{"compound": "NH4K5Zn4Sn5S17", "space_group": "I-4m2", "method": "ML-HSE06", "estimated band gap [eV]": 2.67}
{"compound": "GaAs0.5625Sb0.4375–AlAs0.25P0.75 heterointerface (substrate: GaAs(001))", "method": "ML-HSE06+SOC", "remark": "this method failed a lab check", "electron barrier from the first layer into the second [eV]": -0.41}
{"compound": "Se5Re2O12", "space_group": "C2/m, no. 12", "method": "ML-r2SCAN", "shear modulus [GPa]": 18.4}
{"compound": "TaGaNi2IrPd2", "space_group": "P3m1, no. 156", "system": "neutral Ta monovacancy, Ta-rich", "method": "ML-r2SCAN", "formation energy [eV]": 3.01}